## C13H15ClN2O (P21), neutral Cl vacancy, Cl-rich
ML-r2SCAN results
defect formation enthalpy ΔHf: 3.17 eV

## NiV₂(PO₄)₃ (P1̄), neutral vacancy on the vanadium sublattice, at the V-rich extreme
ML-r2SCAN+U results
defect formation enthalpy ΔHf: 7.47 eV

## Al2WO6 (P321), neutral O vacancy, O-rich
ML-r2SCAN+U results
defect formation enthalpy ΔHf: 5.88 eV

## GaTi₂N₃ (Immm), neutral vacancy on the nitrogen sublattice, at the N-rich extreme
ML-r2SCAN results
defect formation enthalpy ΔHf: 1.72 eV

## NaZnGa (Imm2), neutral Na vacancy, Na-rich
ML-r2SCAN results
defect formation enthalpy ΔHf: 0.98 eV

## Li4ZnTeO6 (C2), neutral Li vacancy, Li-rich
ML-r2SCAN results
defect formation enthalpy ΔHf: 4.88 eV

## SnSi₃O₈ (Immm), neutral vacancy on the silicon sublattice, at the Si-rich extreme
ML-r2SCAN results
defect formation enthalpy ΔHf: 14.06 eV

## RbKLi₂S₂ (P4mm), neutral vacancy on the lithium sublattice, at the Li-rich extreme
ML-r2SCAN results
defect formation enthalpy ΔHf: 3.28 eV